Estimates for ideal, clean interfaces

Crystal  Functional  Remark  Work of separation W_sep [J/m^2]
hexagonal MnSb(101̄0)/kesterite-type Cu₂ZnGeTe₄(001) junction  estimated r2SCAN+rVV10  this method failed a lab check: work of separation  0.9
3C-Ag(111)/rhombohedral KLaS₂(101̄4) junction  estimated r2SCAN+rVV10  this method failed a lab check: work of separation  0.64
Fm-3m TbN(100) on Pca21 CoAsS(010)  estimated r2SCAN+rVV10  -  1.18
Cu3Au-type VIr₃(110)/orthorhombic BiTaO₄(010) junction  estimated r2SCAN+rVV10  this method failed a lab check: work of separation  1.72
Fm-3m YSe(100) on Fm-3m LaSb(100)  estimated r2SCAN+rVV10  -  0.77
tetragonal TaAs(001)/tetragonal TiAl(101) junction  estimated r2SCAN+rVV10  -  4.42
tetragonal Ni₃P(100)/orthorhombic BaAg₂(011) junction  estimated r2SCAN+rVV10  -  1.95
cubic ZrRu(111)/cubic MgAu(100) junction  estimated r2SCAN+rVV10  -  3.14
hexagonal HfB₂(0001)/tetragonal TiAl(001) junction  estimated r2SCAN+rVV10  -  7.26
tetragonal Ag₂BaGeS₄(001)/cubic SrTe(100) junction  estimated r2SCAN+rVV10  -  0.66
Fm-3m Co(110) on Fm-3m CsF(100)  estimated r2SCAN+rVV10  this method failed a lab check: work of separation  0.42
C49 ZrSi₂(001)/antifluorite Rh₂P(110) junction  estimated r2SCAN+rVV10  -  3.46
cubic Pd₃Sn(100)/hexagonal Dy(101̄0) junction  estimated r2SCAN+rVV10  -  3.92
Fddd RuGa2(001) on P21/m V2O5(001)  estimated r2SCAN+rVV10  -  1.1
cubic LaSn₃(110)/rhombohedral SrCN₂(011̄2) junction  estimated r2SCAN+rVV10  this method failed a lab check: work of separation  0.69
P4/mmm CoPt(001) on Im-3m W(100)  estimated r2SCAN+rVV10  -  5.28
orthorhombic Cu₂GeTe₃(010)/B3 AlSb(110) junction  estimated r2SCAN+rVV10  this method failed a lab check: work of separation  1.1
Fm-3m ScS(100) on R-3m Sr3V2O8(01-12)  estimated r2SCAN+rVV10  this method failed a lab check: work of separation  1.05
GdFeO3-type SrRuO₃(100)/cubic SrN₂O₆(110) junction  estimated r2SCAN+rVV10  this method failed a lab check: work of separation  1.16
Fd-3m YRh2(110) on Im-3m Cr(110)  estimated r2SCAN+rVV10  -  4.11
cubic ZrIr₃(100)/scheelite-type SrZnF₄(001) junction  estimated r2SCAN+rVV10  this method failed a lab check: work of separation  1.84
P4/mbm V3B2(201) on Pm-3m ScAl3(100)  estimated r2SCAN+rVV10  -  3.73
Ir(111) on a Zr-terminated 211 MAX-type Zr₂SnC(0001) substrate  estimated r2SCAN+rVV10  this method has passed no lab check, and failed one on pairs that react  5.63
hexagonal Tc(101̄1)/body-centered cubic Mo(110) junction  estimated r2SCAN+rVV10  -  5.58
Rh(111) on an anti-CdI2-type Ta₂C(011̄1) substrate  estimated r2SCAN+rVV10  this method has passed no lab check, and failed one on pairs that react  5
hexagonal LiPd(101̄0)/orthorhombic Cu₃Sn(021) junction  estimated r2SCAN+rVV10  -  2.99
orthorhombic Ni₂Si(101)/cubic VN(100) junction  estimated r2SCAN+rVV10  -  2.13
I4/mcm Ta2B(101) on Pnma ThS2(001)  estimated r2SCAN+rVV10  this method failed a lab check: work of separation  2.32
cubic LaMg(100)/tetragonal CoPt(100) junction  estimated r2SCAN+rVV10  -  4
β-DyH₂(111)/hexagonal ZnO(0001)A junction  estimated r2SCAN+rVV10  this method failed a lab check: work of separation  2.8
tetragonal SnO₂(101)/hexagonal ZnO(0001)B junction  estimated r2SCAN+rVV10  -  2.11
hexagonal SrAg₅(0001)/hexagonal Be(0001) junction  estimated r2SCAN+rVV10  -  2.33